Estimated by a model fitted to DFT

{"compound": "lead bromide (001) (Pnma) grown on sodium sulfide (111) (Fm-3m)", "method": "estimated r2SCAN+rVV10", "work of separation per unit area [J m-2]": 0.47}
{"compound": "gold(100) (Fm-3m) grown on BaMg2P2(0001) (P-3m1)", "method": "estimated r2SCAN+rVV10", "remark": "this method failed a lab check: work of separation", "work of separation per unit area [J m-2]": 1.5}